Approximate values from a learned model for known or invented materials (not first-principles results).

rhombohedral BiLaTe$_3$ (#160) was studied in ML-r2SCAN shifted to the HSE06 gap+SOC, where its ordinary refractive index at 589 nm equals 4.12.
Within ML-r2SCAN+rVV10 shifted to the HSE06 gap, rhombohedral Cs$_3$La$_3$CeS$_8$ (#166) is found to have an ordinary refractive index at 589 nm of 2.29.
trigonal BiY(PO$_4$)$_2$ (#164) was studied in ML-r2SCAN shifted to the HSE06 gap, where its ordinary refractive index at 589 nm equals 1.83.
P2GeSe4 (R-3m) was studied in ML-r2SCAN shifted to the HSE06 gap+SOC, where its ordinary refractive index at 589 nm equals 4.80.
Within ML-r2SCAN shifted to the HSE06 gap+SOC, tetragonal MgAlGaTe$_4$ (#82) is found to have an ordinary refractive index at 589 nm of 3.03.
Within ML-r2SCAN shifted to the HSE06 gap+SOC, tetragonal CdIn$_2$Se$_4$ (#82) is found to have an ordinary refractive index at 589 nm of 2.90.
Within ML-r2SCAN shifted to the HSE06 gap+SOC, GeI2 (P-3m1) is found to have an ordinary refractive index at 589 nm of 3.53.
Within ML-r2SCAN+U shifted to the HSE06 gap, rhombohedral MnW$_2$(PO$_4$)$_3$ (#167) is found to have an ordinary refractive index at 589 nm of 1.69.